Neural-network predictions (not first-principles results)

cubic SnRuFeHf in F-43m, No. 216 (at 300 K) was studied in ML-DFT-r2SCAN, where its isotopically pure lattice thermal conductivity equals 19 W/mK.
Within ML-r2SCAN and r2SCAN+rVV10, In4Se3S in P63mc is found to have a high-frequency dielectric constant of 7.0.
Within ML-r2SCAN+rVV10, Ru2Br5Cl in Amm2 is found to have a predicted energy gap of 0.1 eV.
Within an ML model of a dielectric-dependent hybrid+SOC, LaAl0.5Sc0.5O3/Ba0.5Ca0.5Sn0.75Ge0.25O3 on KTa0.5Nb0.5O3(001) (remark: this method failed a lab check) is found to have a ΔEv (LaAl0.5Sc0.5O3 relative to Ba0.5Ca0.5Sn0.75Ge0.25O3) of 0.6 eV.
Within ML-DFT-r2SCAN, bismuth in ruthenium at 550 K is found to have a ΔG_seg (bulk → GB) of -1.1 eV.
Within ML-r2SCAN+rVV10, the monoclinic Sr3Ge2As4 (010) surface in C2/c, No. 15 is found to have an IP of 3.9 eV.
Within ML-r2SCAN with hybrid band edges, amorphous Ca0.8Ga0.2O1.1 deposited on GaN (remark: a learned potential made the glass; this method failed a lab check) is found to have an electron barrier height of 1.0 eV.
Within ML-DFT-r2SCAN, a ZrC/Si(100) Schottky junction, with N segregated at the interface is found to have a specific interfacial energy of 0.7 J m-2.
Within ML-DFT-r2SCAN, a Sn/H-terminated diamond(100) Schottky junction is found to have a specific interfacial energy of 0.7 J m-2.
Bi migration by the interstitial mechanism in Bi2IrSe4Cl in Fmmm (charge: 1, path: the easiest) was studied in ML-HSE06 on a learned potential's paths, where its Em equals 0.7 eV.
the orthorhombic Ag3NaS2 (011) surface in Ibam, No. 72 (from the bulk band edges) was studied in ML-DFT-r2SCAN, where its IP equals 5.0 eV.
triclinic Fr2S2O7 in P-1, No. 2 was studied in ML-DFT-r2SCAN, where its effective hole mass equals 23 m₀.
A Li atom occupying a Sr lattice site in trigonal MgSr2BaSi2O8 in P-3m1, No. 164 was studied in ML-DFT-HSE06 (remark: further charges may be stable), where its (0/-) level relative to the valence band maximum equals 0.6 eV.
the amorphous Al2O3–crystalline NbAu interface was studied in ML-DFT-r2SCAN (remark: a learned potential made the glass), where its W_sep (unrelaxed) equals 2.2 J m-2.
amorphous Si–Al–O–N (40.1 at.% Si, 1.7 at.% Al, 9.3 at.% O and 48.9 at.% N) was studied in ML-r2SCAN with HSE06's shift (remark: a learned potential made the glass; this method failed a lab check), where its predicted Tauc bandgap Eg equals 4.7 eV.
Within ML-DFT-r2SCAN, the orthorhombic IrFeMg (211) surface in Imma, No. 74 is found to have a vacuum work function of 4.2 eV.
tetragonal TiZn2O4 in P4322, No. 95 was studied in ML-r2SCANh, where its total (electronic + ionic) dielectric constant equals 22.
the orthorhombic GeS (101) surface in P212121, No. 19 (from the bulk band edges) was studied in ML-r2SCAN+rVV10, where its IP equals 5.3 eV.
DyBi3Se6 in P21/m was studied in ML-r2SCAN+rVV10, where its effective hole mass equals 1.0 m₀.
Within ML-DFT-r2SCAN, amorphous SiO2/HfO2 with a mixed-oxide dipole layer (75% Zr, 25% P) (remark: a learned potential made the glass; this method failed a lab check; the HfO2 is largely crystalline) is found to have a gate threshold voltage shift of -0.18 V.
A neutral O vacancy in MnRh2O4 in P3221 (O-rich) was studied in ML-DFT-r2SCAN, where its E_form equals 3.2 eV.
Within ML-DFT-r2SCAN, the tetragonal PdTe (201) surface in P42/mmc, No. 131 is found to have a γ_surf of 0.5 J m-2.
Within an ML model of the study of a defect (r2SCAN+rVV10, against HSE06's band edges), a H interstitial in orthorhombic ZnHgAsBr in Pmma, No. 51 (remark: further charges may be stable) is found to have a mid-gap defect formation energy in the most favourable chemical-potential limit of 1.4 eV.
Within ML-r2SCAN+rVV10, tetragonal CdS2 in I4122, No. 98 is found to have an average linear thermal expansion coefficient at 300 K of 10 ×10⁻⁶ K⁻¹.
a ThTe(111) contact to AlF3(0001) was studied in ML-r2SCAN+rVV10 with HSE06 band edges (remark: this method failed a lab check), where its electron injection barrier equals 2.2 eV.
NaAuMo4O14 in P21/c was studied in ML-DFT-r2SCAN, where its bulk modulus B0 equals 35 GPa.
Within ML-DFT-HSE06, triclinic Co2Y5O12 in P1, No. 1 is found to have a high-frequency dielectric constant of 5.6.
The (001) surface of TiO(SO4) in Pnma (from the bulk band edges) was studied in ML-DFT-HSE06, where its IP equals 8.9 eV.
Within ML-DFT-r2SCAN, orthorhombic Pt13Mg3 in Amm2, No. 38 is found to have an intraband plasma frequency of 4.2 eV.
Within ML-r2SCAN+rVV10, triclinic C14H13N2O6Ta in P-1, No. 2 is found to have an effective hole mass of 9 m₀.
Within ML-DFT-r2SCAN, orthorhombic Bi4InSc3Sr8S20 in Cmc21, No. 36 is found to have an isotropic average of the lattice thermal conductivity tensor at 300 K without isotopic disorder (phonon Boltzmann equation, r2SCAN meta-GGA) of 1.0 W/mK.
Cu migration by the interstitial mechanism in Ti3CuC in Pm-3m (path: the easiest) was studied in ML-r2SCAN on a learned potential's paths, where its Em equals 0.6 eV.